{"formula": "CsVO2F2", "sg": "P2_1/m, No. 11", "xc": "ML-HSE06", "estimated smallest direct band-gap energy Eg,dir [eV]": 3.91}
{"formula": "SrYAgSe3", "sg": "C2/m, No. 12", "xc": "ML-r²SCAN+rVV10", "estimated smallest direct band-gap energy Eg,dir [eV]": 1.07}